Calculated results with some random noise added

* polar orthorhombic HfO2, substitutional nitrogen on the oxygen sublattice: approximate HSE06 +1/0 thermodynamic level (from VBM) 1.65 eV